Compound & Space group & Case & Method & Surface energy per unit area [J/m^2] \\
\hline
MgGeO3 & R-3 & (2-1-16) surface & ML-r²SCAN & 1.42 \\
Ra4Al2Te2Se5 & P4/mbm & (110) facet & ML-r2SCAN+rVV10 & 0.55 \\
K3SbO4 & P-1 & (001) surface & ML-r²SCAN & 0.37 \\
Y4O5 & I4/m & (100) facet & ML-r²SCAN & 1.04 \\
Co2SnGe & P21/c & (100) facet & ML-r²SCAN & 1.27 \\
TiVSiC & P-3m1 & (01-11) facet & ML-PBEsol & 2.42 \\
Li4MgH5 & I4/m & (110) surface & ML-PBEsol & 0.48 \\
Pd2ZrAl & R-3m & (02-21) facet & ML-r²SCAN & 1.74 \\
SrCe2Ge2Te & Pmmn & (001) surface & ML-r²SCAN & 0.34 \\
NbCrMnGaC2 & P-6m2 & (10-10) facet & ML-r²SCAN & 1.79 \\
Cu2TeS3 & P21/c & (210) facet & ML-r2SCAN+rVV10 & 0.41 \\
Co3MgFe2O8 & R-3m & (11-20) facet & ML-r²SCAN & 1.73 \\
CeMoN2 & R-3m & (01-15) facet & ML-r²SCAN & 1.00 \\
La2MgPd & Fm-3m & (111) facet & ML-r²SCAN & 0.83 \\
TlHgBr2F & P21/m & (22-1) facet & ML-r2SCAN+rVV10 & 0.23 \\
CeFeCo & Imma & (103) facet & ML-r²SCAN & 1.31 \\
Ca2TeF2 & I4/mmm & (102) surface & ML-r2SCAN+rVV10 & 0.67 \\
Cs3InAs2 & P21/c & (10-1) facet & ML-r2SCAN+rVV10 & 0.25 \\
Mn4V3Al & Cm & (111) facet & ML-r²SCAN & 2.20 \\
Bi2WSe6 & Aea2 & (111) facet & ML-r2SCAN+rVV10 & 0.27 \\
NdCo4Ag & F-43m & (111) surface & ML-r²SCAN & 1.43 \\
Rh4GaSi3 & Cm & (20-3) surface & ML-r²SCAN & 1.59 \\
Sc2S3 & Pnma & (201) surface & ML-r2SCAN+rVV10 & 0.83 \\
Sr2Sb2O2Te3 & C2/m & (20-1) facet & ML-r²SCAN & 0.23 \\